Machine-learning estimates, not calculations

ZrN(100) with a LaSn3(100) overlayer was studied in ML-estimated r2SCAN+rVV10, where its work of separation W_sep equals 2.14 J/m².
TlBr(110) with a V5Si3(100) overlayer was studied in ML-estimated r2SCAN+rVV10 (remark: this method failed a lab check: work of separation), where its work of separation W_sep equals 1.56 J/m².
WC(10-11) with a Co2AlSi2(01-11) overlayer was studied in ML-estimated r2SCAN+rVV10, where its work of separation W_sep equals 4.22 J/m².
Ca3SiO(001) with a LiZnN(110) overlayer was studied in ML-estimated r2SCAN+rVV10, where its work of separation W_sep equals 1.2 J/m².
Sc3InN(110) with a Pt2B(0001) overlayer was studied in ML-estimated r2SCAN+rVV10, where its work of separation W_sep equals 3.25 J/m².
Within ML-estimated r2SCAN+rVV10, Ni3Ge(110) with a LaH2(110) overlayer is found to have a work of separation W_sep of 2.52 J/m².
Within ML-estimated r2SCAN+rVV10, FeNi3(100) with a NdTe(100) overlayer is found to have a work of separation W_sep of 2.41 J/m².
Within ML-estimated r2SCAN+rVV10, P21/c MoO2(100) on P6/mmm ZrB2(11-20) is found to have a work of separation W_sep of 2.19 J/m².
P63/mmc Hf(0001) on Fm-3m Ca(110) was studied in ML-estimated r2SCAN+rVV10, where its work of separation W_sep equals 1.74 J/m².
I4/mmm Ba2PbO4(001) on I-42d MgSiAs2(001) was studied in ML-estimated r2SCAN+rVV10, where its work of separation W_sep equals 1.31 J/m².
Within ML-estimated r2SCAN+rVV10, Pd2Ge(10-10) with a RuO2(100) overlayer is found to have a work of separation W_sep of 1.73 J/m².
Within ML-estimated r2SCAN+rVV10, R-3m RbSmS2(0001) on I-42d CuInSe2(110) is found to have a work of separation W_sep of 0.25 J/m².
Fe3Si(110) with a Co2AlSi2(11-20) overlayer was studied in ML-estimated r2SCAN+rVV10, where its work of separation W_sep equals 3.52 J/m².
HoRh(110) with a Nb(110) overlayer was studied in ML-estimated r2SCAN+rVV10, where its work of separation W_sep equals 3.7 J/m².
Within ML-estimated r2SCAN+rVV10, Fd-3m Ge(110) on I-42d AgInS2(110) is found to have a work of separation W_sep of 1.57 J/m².
Within ML-estimated r2SCAN+rVV10, Si(111) with a HfTe5(010) overlayer (remark: this method failed a lab check: work of separation) is found to have a work of separation W_sep of 0.89 J/m².
Within ML-estimated r2SCAN+rVV10, Pnma PtGe(001) on Im-3m K(100) is found to have a work of separation W_sep of 1.29 J/m².
RbYS2(0001) with a NbSe2(0001) overlayer was studied in ML-estimated r2SCAN+rVV10 (remark: this method failed a lab check: work of separation), where its work of separation W_sep equals 0.33 J/m².
Within ML-estimated r2SCAN+rVV10, CaF2(111) with a LaNbO4(110) overlayer is found to have a work of separation W_sep of 0.68 J/m².
Within ML-estimated r2SCAN+rVV10, Pt2Ge(10-10) with a PtTe2(0001) overlayer is found to have a work of separation W_sep of 1.32 J/m².
RbBr(100) with a K3OI(100) overlayer was studied in ML-estimated r2SCAN+rVV10, where its work of separation W_sep equals 0.33 J/m².
LiCl(100) with a Cu(100) overlayer was studied in ML-estimated r2SCAN+rVV10 (remark: this method failed a lab check: work of separation), where its work of separation W_sep equals 0.43 J/m².
Within ML-estimated r2SCAN+rVV10, MgSiAs2(101) with a UO3(110) overlayer is found to have a work of separation W_sep of 1.08 J/m².
Pm-3m PaIr3(111) on Pa-3 MgTe2(100) was studied in ML-estimated r2SCAN+rVV10 (remark: this method failed a lab check: work of separation), where its work of separation W_sep equals 2.08 J/m².